Approximate values from a learned model (not calculations):

Crystal	Functional	Remark	Effective work function [eV]
largely disordered LaFe gate on a-Al₂O₃, with 7 interfacial O atoms per nm²	ML-DFT (r2SCAN)	a learned potential made the glass; this method failed a lab check	3.06
crystalline AlWC₂ gate on a-HfO₂	ML-DFT (r2SCAN)	a learned potential made the glass; this method failed a lab check	4.34
RhTi gate on a-HfO₂	ML-DFT (r2SCAN)	a learned potential made the glass; this method failed a lab check	3.82
largely disordered NiPb gate on a-Al₂O₃	ML-DFT (r2SCAN)	a learned potential made the glass; this method failed a lab check	4.08
Zn₃Ir gate on a-SiO₂	ML-DFT (r2SCAN)	a learned potential made the glass; this method failed a lab check	3.83
crystalline MoWN₂ gate on a-SiO₂	ML-DFT (r2SCAN)	a learned potential made the glass; this method failed a lab check	4.44
Ta3Ru on amorphous ZrO2	ML-DFT (r2SCAN)	a learned potential made the glass; this method failed a lab check	3.96
SnSr gate on a-Al₂O₃	ML-DFT (r2SCAN)	a learned potential made the glass; this method failed a lab check	3.29
CdRh gate on a-HfO₂	ML-DFT (r2SCAN)	a learned potential made the glass; this method failed a lab check	4.01
Au₃Ta gate on a-Al₂O₃	ML-DFT (r2SCAN)	a learned potential made the glass; this method failed a lab check	4.58
YHf gate on a-Al₂O₃	ML-DFT (r2SCAN)	a learned potential made the glass; this method failed a lab check	3.42
crystalline Ti₃ZrN₄ gate on a-HfSiO₄	ML-DFT (r2SCAN)	a learned potential made the glass; this method failed a lab check	3.84
Tl gate on a-Al₂O₃	ML-DFT (r2SCAN)	a learned potential made the glass; this method failed a lab check	3.74
crystalline Mo₃TaN₄ gate on a-ZrO₂	ML-DFT (r2SCAN)	a learned potential made the glass; this method failed a lab check	3.77
Cr₃Lu gate on a-Al₂O₃	ML-DFT (r2SCAN)	a learned potential made the glass; this method failed a lab check	3.49
MoSc gate on a-Al₂O₃	ML-DFT (r2SCAN)	a learned potential made the glass; this method failed a lab check	3.46
largely disordered Sr3Hf on amorphous HfO2	ML-DFT (r2SCAN)	a learned potential made the glass; this method failed a lab check	3.27
H₃Mo gate on a-HfO₂	ML-DFT (r2SCAN)	a learned potential made the glass; this method failed a lab check	3.91
CaHf gate on a-SiO₂	ML-DFT (r2SCAN)	a learned potential made the glass; this method failed a lab check	2.98
crystalline YZrN₂ gate on a-HfO₂, with 7 interfacial O atoms per nm²	ML-DFT (r2SCAN)	a learned potential made the glass; this method failed a lab check	3.65
Mn₃Lu gate on a-ZrO₂	ML-DFT (r2SCAN)	a learned potential made the glass; this method failed a lab check	3.67
Co₃Mo gate on a-ZrO₂, with 4.5 interfacial O atoms per nm²	ML-DFT (r2SCAN)	a learned potential made the glass; this method failed a lab check	4.66
PdTa gate on a-Al₂O₃	ML-DFT (r2SCAN)	a learned potential made the glass; this method failed a lab check	4.27
largely disordered PtZr gate on a-HfO₂	ML-DFT (r2SCAN)	a learned potential made the glass; this method failed a lab check	3.67